Task: estimate the ML-r²SCAN+rVV10 result for BaIn2Se4 [Cccm, #66].
Answer: vl 3.22 km s⁻¹

Q: What does ML-r2SCAN give for NbRh2 [Fd-3m, #227]?
A: The vl is 5.99 km s⁻¹.

Q: What does ML-r2SCAN give for Sr6MgAl [I4/mmm, #139]?
A: The vl is 3.40 km s⁻¹.

Q: What does ML-r2SCAN give for Cr4C2P [Cmcm]?
A: The vl is 7.42 km s⁻¹.

Q: What does ML-r2SCAN give for Pt4Al3 [P6/mmm, #191]?
A: The vl is 4.80 km s⁻¹.

Task: estimate the ML-r²SCAN+U result for RaCoP2O7 [P-1, #2].
Answer: vl 4.43 km s⁻¹

Q: What does ML-r2SCAN give for Hf4VIn3 [P4/mmm, #123]?
A: The vl is 3.90 km s⁻¹.

Q: What does ML-r2SCAN give for Ga9Mg4 [P-43m, #215]?
A: The vl is 4.07 km s⁻¹.